Formula	Functional	Remark	n-type Schottky barrier [eV]
ZrAl3/ZnS(001) contact	ML-r2SCAN with HSE06 band edges	this method failed a lab check	0.9
MgRh/Cd2SeTe(001) contact	ML-r2SCAN with HSE06 band edges	this method failed a lab check	-0.1
Ni4B3 on SiGe(001)	ML-r2SCAN with HSE06 band edges	this method failed a lab check	0.7
Zr3Au/Si(111) contact	ML-r2SCAN with HSE06 band edges	this method failed a lab check	0.3
CaSn3/Si(111) contact	ML-r2SCAN with HSE06 band edges	this method failed a lab check	0.5
NbIr/InAs(110) contact	ML-r2SCAN with HSE06 band edges	this method failed a lab check	-0.5
PdGa on In2AsP(001)	ML-r2SCAN with HSE06 band edges	this method failed a lab check	0.1
CuS2/AlGaN2(0001) contact	ML-r2SCAN with HSE06 band edges	this method failed a lab check	1.4
ZrRu2/In2AsP(110) contact	ML-r2SCAN with HSE06 band edges	this method failed a lab check	-0.1
ScH2/AlN(000-1) contact	ML-r2SCAN with HSE06 band edges	this method failed a lab check	2.2
YC2/O-terminated diamond(001) contact	ML-r2SCAN with HSE06 band edges	this method failed a lab check	3.7
TiB/ZnO(10-10) contact	ML-r2SCAN with HSE06 band edges	this method failed a lab check	-0.2